Calculated results with some random noise added

α-quartz silica (No. 154), missing oxygen atom
functional: approximate HSE06
(2+/0) thermodynamic transition level above the valence band edge: 2.72 eV

cubic Sc2O3 (Ia-3), N on O's site next to Si on Sc's site
functional: approximate HSE06
(+/0) thermodynamic transition level above the valence band edge: 2.35 eV

sinoite (disilicon dinitride oxide), fluorine-oxygen pair (F_{O}–O_{N})
functional: approximate HSE06
(2+/0) thermodynamic transition level above the valence band edge: 2.34 eV

CuAu-type InGaAs₂, tellurium-vacancy pair (Te_{As}–v_{In}), an ordered alloy
functional: approximate HSE06
(-/2-) thermodynamic transition level above the valence band edge: 0.28 eV

rhombohedral perovskite lanthanum aluminate, magnesium on the aluminum site
functional: approximate HSE06
(0/-) thermodynamic transition level above the valence band edge: 0.41 eV

hexagonal La2O3 (P-3m1), interstitial O next to interstitial O
functional: approximate HSE06
(0/2-) thermodynamic transition level above the valence band edge: 1.51 eV

zinc-blende ZnSe (F-43m), Li on Zn's site next to Li on Zn's site
functional: approximate HSE06
(0/2-) thermodynamic transition level above the valence band edge: 0.57 eV

alpha-alumina (No. 167), gallium-oxygen pair (Ga_{Al}–Oᵢ)
functional: approximate HSE06
(+/0) thermodynamic transition level above the valence band edge: 0.96 eV

2H-tungsten diselenide (No. 194), chlorine-oxygen pair (Cl_{Se}–O_{Se})
functional: approximate HSE06
(+/0) thermodynamic transition level above the valence band edge: 1.71 eV

monoclinic HfO2 (P21/c), vacancy of O next to a vacancy of O
functional: approximate HSE06
(3+/2+) thermodynamic transition level above the valence band edge: 3.97 eV

aluminum nitride (AlN), boron-zirconium pair (B_{Al}–Zr_{Al})
functional: approximate HSE06
(+/0) thermodynamic transition level above the valence band edge: 4.14 eV

beta-silicon nitride, boron-carbon pair (B_{Si}–C_{N})
functional: approximate HSE06
(0/-) thermodynamic transition level above the valence band edge: 1.4 eV

diamond cubic Si (Fd-3m), Ge on Si's site next to interstitial H
functional: approximate HSE06
(+/-) thermodynamic transition level above the valence band edge: 0.66 eV

fluorite calcium fluoride, yttrium-hydrogen pair (Y_{Ca}–Hᵢ)
functional: approximate HSE06
remark: Y_Ca–H_i(+2) is lower with its parts further apart
(2+/0) thermodynamic transition level above the valence band edge: 5.29 eV

diamond (carbon), arsenic-phosphorus pair (As_{C}–P_{C})
functional: approximate HSE06
remark: As_C–P_C(0) has rearranged away from the named sites; the host may rearrange around As_C–P_C(0); As_C–P_C(-1) has rearranged away from the named sites; the host may rearrange around As_C–P_C(-1)
(0/-) thermodynamic transition level above the valence band edge: 4.44 eV

rutile tin dioxide, indium on the tin site
functional: approximate HSE06
(0/-) thermodynamic transition level above the valence band edge: 0.91 eV

4H-silicon carbide, hydrogen-hydrogen pair (Hᵢ–Hᵢ)
functional: approximate HSE06
(2+/0) thermodynamic transition level above the valence band edge: 0.72 eV

h-boron nitride (No. 194), boron-on-nitrogen antisite defect
functional: approximate HSE06
remark: B_N(+1) may not be converged
(+/0) thermodynamic transition level above the valence band edge: 0.36 eV

tetragonal germanium dioxide, arsenic-nitrogen pair (As_{Ge}–N_{O})
functional: approximate HSE06
(+/0) thermodynamic transition level above the valence band edge: 1.73 eV

ZrSiO4 (I41/amd), La on Zr's site next to interstitial H
functional: approximate HSE06
(0/2-) thermodynamic transition level above the valence band edge: 4.83 eV

zinc oxide (ZnO), copper-tin pair (Cu_{Zn}–Sn_{Zn})
functional: approximate HSE06
(2+/+) thermodynamic transition level above the valence band edge: 1.88 eV